* RhSSb [Pca2<sub>1</sub>, orthorhombic]: ML-r2SCAN hole effective mass m<sub>h</sub>* 0.55 mₑ
* Sc2TiSi2 [P4/mbm]: ML-r2SCAN, quasi-harmonic to first order α<sub>V</sub>/3 at 300 K (r2SCAN) 9.3 ppm/°C
* indium bismuth oxide InBi<sub>3</sub>O<sub>6</sub> [P-1, triclinic]: ML-HSE06 predicted E<sub>gap</sub> 3.38 eV
* barium gadolinium aluminum sulfide Ba<sub>3</sub>GdAlS<sub>6</sub> [R-3c, rhombohedral]: ML-r2SCAN+rVV10 hole effective mass m<sub>h</sub>* 1.77 mₑ
* Zr-W-Mn compound ZrW<sub>3</sub>Mn<sub>4</sub> [C2/m, monoclinic], neutral Mn monovacancy, Mn-rich: ML-r2SCAN defect formation enthalpy ΔH<sub>f</sub> 2.01 eV
* Al<sub>3</sub>Np<sub>7</sub>O<sub>48</sub>ScSe<sub>14</sub> [P2<sub>1</sub>, monoclinic]: ML-r2SCAN bulk modulus B<sub>0</sub> 46.2 GPa
* Ge<sub>2</sub>K<sub>2</sub>O<sub>7</sub>Si<sub>2</sub> [P-3m1, trigonal], temperature: 300: ML-r2SCAN isotopically pure average lattice thermal conductivity at 300 K (r2SCAN, BTE) 4.0 W/(m K)
* magnesium tungsten nitride MgWN<sub>2</sub> [P6<sub>3</sub>/mmc, hexagonal], (0001) surface plane: ML-r2SCAN E<sub>vac</sub> − E<sub>VBM</sub> 3.55 eV
* film of Fm-3m MgS(100) on Fm-3m CaSe(100): ML-r2SCAN+rVV10 with HSE06 band edges valence band offset E<sub>v</sub>(MgS) − E<sub>v</sub>(CaSe) -0.74 eV
* Na9Ta2AsO12 [C2/c]: ML-r2SCAN+rVV10 hole effective mass m<sub>h</sub>* 15.6 mₑ
* a-Si<sub>0.63</sub>C<sub>0.17</sub>H<sub>0.2</sub> (ρ = 2.461 g/cm³): ML-r2SCAN+rVV10 (remark: a learned potential made the glass) energy of formation from the elements 0.20 eV atom⁻¹
* a-TeO<sub>2</sub>-ZnO-HfO<sub>2</sub> (molar ratio 65:23:12): ML-r2SCAN+rVV10 (remark: a learned potential made the glass) dens. 5.90 g/cc
* BHg<sub>2</sub>NbSe<sub>4</sub> [I-4, tetragonal], Fe interstitial: an ML model of the study of a defect (r2SCAN, against HSE06's band edges) (remark: further charges may be stable) ΔE<sub>f</sub> of the defect at midgap under optimal growth conditions for its formation 1.84 eV
* a-Se<sub>37</sub>S<sub>26</sub>Al<sub>21</sub>Ge<sub>16</sub>: ML-r2SCAN (remark: a learned potential made the glass) static relative permittivity 9.4
* PtIn2Se5 [C2/m]: ML-r2SCAN+rVV10 shear modulus 17.5 GPa
* (0001) Pd<sub>4</sub>SiTi surface [P6/mmm, hexagonal]: an ML model of the study of adsorption in HSE06+D4 (starting from r2SCAN's structures) H adsorption energy (HSE06+D4) -0.42 eV